Estimates for ideal, clean interfaces

| compound | functional | remark | work of separation [J/m²] |
|---|---|---|---|
| hexagonal HfB2(11-20) on L12 CuAu3(100) | ML-estimated r²SCAN+rVV10 | - | 3.62 |
| hexagonal YGa2(11-20) on α-MoGe2(100) | ML-estimated r²SCAN+rVV10 | - | 2.47 |
| cubic TaN(100) on cubic ErSb(100) | ML-estimated r²SCAN+rVV10 | - | 1.59 |
| orthorhombic K2Se3(010) on orthorhombic antiperovskite Ba3GeO(010) | ML-estimated r²SCAN+rVV10 | - | 1.26 |
| cubic MgAg(100) on monoclinic BiVO4(010) | ML-estimated r²SCAN+rVV10 | this method failed a lab check: work of separation | 1.71 |
| orthorhombic LiB3O5(100) on orthorhombic ScAlO3(001) | ML-estimated r²SCAN+rVV10 | - | 2.22 |
| monoclinic TaS3(10-2) on hexagonal Hf(10-10) | ML-estimated r²SCAN+rVV10 | - | 3.36 |
| Fm-3m Pt(100) on Pbam Bi2Al4O9(001) | ML-estimated r²SCAN+rVV10 | this method failed a lab check: work of separation | 1.03 |
| L-Mg2NF(001) on hexagonal YCuO2(11-20) | ML-estimated r²SCAN+rVV10 | - | 1.4 |
| tetragonal MoSi2(101) on tetragonal MgF2(100) | ML-estimated r²SCAN+rVV10 | this method failed a lab check: work of separation | 0.29 |
| D022 NbGa3(101) on B2 ErMg(100) | ML-estimated r²SCAN+rVV10 | - | 3.02 |
| WC-type MoP(10-10) on hexagonal Ru7B3(10-10) | ML-estimated r²SCAN+rVV10 | - | 3.92 |
| MAX-phase Ti2GaN(0001) on trigonal La2O3(0001) | ML-estimated r²SCAN+rVV10 | this method failed a lab check: work of separation | 2.24 |
| Hf(0001) on a NbC(001) substrate | ML-estimated r²SCAN+rVV10 | this method has passed no lab check, and failed one on pairs that react | 3.61 |
| hexagonal Pt2Ge(10-11) on monoclinic NbAs2(20-1) | ML-estimated r²SCAN+rVV10 | - | 2.31 |
| cubic Fe(100) on hexagonal Zr5Al3C(0001) | ML-estimated r²SCAN+rVV10 | - | 3.83 |
| C2/c LiTa3O8(110) on P3221 SiO2(10-10) | ML-estimated r²SCAN+rVV10 | - | 1.81 |
| R-3c GaF3(10-14) on P2/c MgWO4(110) | ML-estimated r²SCAN+rVV10 | - | 1.6 |
| Pnma Pd3B(010) on P63/mmc Re(0001) | ML-estimated r²SCAN+rVV10 | - | 3.98 |
| fcc Cu(110) on orthorhombic Sr2Ge(100) | ML-estimated r²SCAN+rVV10 | this method failed a lab check: work of separation | 1.72 |
| cubic LiI(110) on trigonal CaMg2Bi2(0001) | ML-estimated r²SCAN+rVV10 | - | 0.38 |
| orthorhombic Ti6Ge5(011) on orthorhombic SnS(100) | ML-estimated r²SCAN+rVV10 | this method failed a lab check: work of separation | 1.74 |
| tetragonal Ta2Se(001) on orthorhombic Co2Si(100) | ML-estimated r²SCAN+rVV10 | - | 1.84 |
| tetragonal ZrH2(101) on trigonal CaI2(0001) | ML-estimated r²SCAN+rVV10 | this method failed a lab check: work of separation | 0.22 |